At the ML-r2SCAN+rVV10 level, Ba₅Ge₂AsN₂ [P6̄m2, #187] shows a R(450 nm) of 31.8 %. According to ML-r2SCAN meta-GGA, Zr₅TiN₂ [Pmn2₁, #31] has an incompressibility K of 146 GPa. At the ML-r2SCAN meta-GGA level, ScRh6Ga5 [Cmmm] shows a Fermi velocity v_F (rms) of 5.40 ×10⁵ m/s. At the ML-r2SCAN+rVV10 with HSE06 band edges level, cubic CsBr (110) on a monoclinic Ba₃P₁₄ (010) substrate shows a ΔE_c (CsBr relative to Ba₃P₁₄) of 1.55 eV. At the ML-r2SCAN+rVV10 shifted to the HSE06 gap level, Rb₂NaInSb₂ [Cmcm, #63] shows an α at 589 nm (direct transitions only) of 15.3 per μm. At the ML-r2SCAN meta-GGA level, SrZn(SO4)2 [R-3] (at 300 K) shows a constant-volume heat capacity of 2.37 MJ/(m³ K). At the ML-r2SCAN meta-GGA level, Nb3In [Cmcm] shows an ε_1 at 633 nm of 1.0. At the ML-r2SCAN+rVV10 shifted to the HSE06 gap level, CaMnO2 [Pnma] shows a direct-transition absorption onset at α = 1 × 10⁴ cm⁻¹ of 3.89 eV. At the ML-r2SCAN meta-GGA level, Mn3ZnSb12 [R-3] shows a max. atomic-sphere spin moment m_s of 3.56 μB. According to ML-r2SCAN+rVV10, against HSE06's band edges, a C-for-N substitution in PNF₂ [Cmc2₁, #36] has a trap depth of the deepest defect level, relative to the nearest band edge of 3.14 eV. At the ML-r2SCAN meta-GGA level, YCo₃P [I4mm, #107] (remark: probably metallic, and in good metals electrons carry most of the heat) shows a minimum lattice thermal conductivity of 1.17 W m-1 K-1. At the ML-r2SCAN meta-GGA level, Ca₂PdPt₃Al₄ [P4̄m2, #115] shows a cohesive energy (E_coh) of 5.02 eV per atom. At the ML-r2SCAN meta-GGA level, La₃ScCrSi₂Ge₂Pd₃ [Cm, #8] (remark: probably metallic, and in good metals electrons carry most of the heat) shows a minimum lattice thermal conductivity of 0.715 W m-1 K-1. According to ML-r2SCAN meta-GGA, SrRu₂O₆ [P6₃/mcm, #193] has a F_vib including zero-point energy at 298 K of 39 meV per atom. According to ML-r2SCAN meta-GGA, a neutral missing Pd atom in BaPdGaTi₂ [P4/nmm, #129] (Pd-rich regime) has a Δμ_tot of 0.03 μB. At the ML-r2SCAN meta-GGA level, Mg₄Pd₂Au₃ [C2/m, #12] shows an elastic constant C66 of 54.8 GPa. According to ML-r2SCAN meta-GGA, La₃Al₉AgGe₂IrPd₅ [P3m1, #156] has a R(550 nm) of 47.8 %. According to ML-r2SCAN meta-GGA, Y2HfZnN [P4/mmm] has a cohesive energy (E_coh) of 5.04 eV per atom. At the ML-HSE06 hybrid DFT level, RbN₂As [Pmmn, #59] shows a predicted electronic band gap E_g with SOC included of 2.70 eV. According to ML-r2SCAN meta-GGA, NaZr₂CH₂ [P3̄m1, #164] has a bare conduction-electron plasma energy E_p of 3.43 eV. According to ML-r2SCAN meta-GGA, BaSr₃Ti₄O₁₂ [I4mm, #107] has a Fröhlich polaron coupling constant for holes of 3.16. According to ML-r2SCAN meta-GGA, LaRu₂Al₂Ni [R3̄, #148] has a R(450 nm) of 51.9 %. According to ML-r2SCAN meta-GGA, NaCs2F3 [Pmmn] has a density of states effective mass of holes of 9.4 m₀. According to ML-r2SCAN meta-GGA, Ga₂Rh₃Ge₅ [Ibam, #72] has an ε_2 at 633 nm of 18.1.